Estimates from a network trained on simulations for known or invented materials

| crystal | symmetry | functional | remark | result |
|---|---|---|---|---|
| ZnCdSe (Zn fraction 0.1875)/Cd0.5625Mg0.4375S0.9375Te0.0625 interface, pseudomorphic on Hg0.5Cd0.5S(001) | - | ML-HSE06+SOC | this method failed a lab check | valence-band offset (Zn0.1875Cd0.8125Se minus Cd0.5625Mg0.4375S0.9375Te0.0625) 0.52 eV |
| Sr2MnO4 | I4_1/acd | ML-HSE06 | - | predicted band gap 2.39 eV |